Learned estimates of DFT results for possibly hypothetical materials (not simulated directly):

ML-r²SCAN+rVV10 gives the V<sub>Se</sub><sup>×</sup> defect in pyrite-type PdSe<sub>2</sub> (Se-rich) a defect formation enthalpy ΔH<sub>f</sub> of 1.07 eV.
ML-DFT (r2SCAN) predicts that tetragonal Y<sub>2</sub>MnPd<sub>9</sub> in P4/mmm, No. 123 has a plasma frequency of 3.83 eV.
ML-r²SCAN+rVV10 with HSE06 band edges gives BiGaO<sub>3</sub>(001) on CuBSe<sub>2</sub>(101) a VBO (BiGaO<sub>3</sub> relative to CuBSe<sub>2</sub>) of -2.06 eV.
ML-DFT (r2SCAN) gives a (010)-oriented monoclinic RuPoBr<sub>6</sub> surface in P2/c, No. 13 a ΔE<sub>ads</sub>(OOH) at the r²SCAN level of 4.46 eV.
ML-hybrid DFT (HSE06) gives a-Ge-Ti-O-N (cation ratio Ge:Ti = 53:47, N/(N+O) = 0.35) (remark: a learned potential made the glass) an estimated E<sub>g</sub> (with band tails) of 3.04 eV.
ML-r²SCAN+D3 predicts that amorphous Ge25Te75 (remark: a learned potential made the glass) has an estimated electronic gap not counting tail states of 0.91 eV.
ML-r²SCAN+U gives Ba3Ge2S2F8 in I213 (remark: without LO-TO splitting) a top zone-centre optical mode of 548 cm^-1.
ML-DFT (r2SCAN) gives the V<sub>B</sub><sup>×</sup> defect in orthorhombic Mg<sub>2</sub>HgB<sub>2</sub>C<sub>6</sub> in Cmcm, No. 63 (B-rich) a defect formation enthalpy ΔH<sub>f</sub> of 4.34 eV.
ML-DFT (r2SCAN) gives OsRh in contact with amorphous ZrO<sub>2</sub>, interfacial oxygen 7 nm⁻² (remark: a learned potential made the glass; this method failed a lab check) an effective gate work function φ<sub>m</sub>,eff of 5.64 eV.
ML-DFT (r2SCAN) gives hexagonal CsSmSe<sub>2</sub> in P6<sub>3</sub>/mmc, No. 194 a r2SCAN-calculated ε<sub>inf</sub> of 5.12.
ML-r²SCAN+rVV10 with HSE06 band edges gives Sb<sub>2</sub>Te<sub>3</sub>(0001) on CaTa<sub>4</sub>O<sub>11</sub>(11-20) a VBO (Sb<sub>2</sub>Te<sub>3</sub> relative to CaTa<sub>4</sub>O<sub>11</sub>) of 2.82 eV.
ML-HSE06+SOC predicts that the In<sub>0.6875</sub>Ga<sub>0.3125</sub>As<sub>0.8125</sub>Sb<sub>0.1875</sub>/Al<sub>0.4375</sub>Ga<sub>0.5625</sub>Sb heterojunction, strained to In<sub>0.625</sub>Al<sub>0.375</sub>As (001) (remark: this method failed a lab check) has a CBO (Al<sub>0.4375</sub>Ga<sub>0.5625</sub>Sb relative to In<sub>0.6875</sub>Ga<sub>0.3125</sub>As<sub>0.8125</sub>Sb<sub>0.1875</sub>) of 1.03 eV.
ML-r²SCAN+rVV10 with HSE06 band edges gives Rh(111) on a CaSnO<sub>3</sub>(001) (orthorhombic perovskite type) substrate a Schottky barrier to the conduction band of 1.06 eV.
ML-r²SCAN with HSE06's shift gives a-AlPbLaO<sub>x</sub> (Al:Pb:La = 39:38:23) (remark: a learned potential made the glass; this method failed a lab check) an estimated optical band gap E<sub>g</sub> from the Tauc plot of 3.25 eV.
ML-r²SCAN and r²SCAN+rVV10 predicts that orthorhombic K<sub>2</sub>LiInBi<sub>2</sub> in Ibam, No. 72 has an ion-clamped dielectric constant of 10.0.
ML-DFT (r2SCAN) predicts that Sn and Ti on each other's sites in Ti3Sn in Pm-3n (charge: 0) has a ΔE for site exchange of a nearby atom pair of 1.50 eV.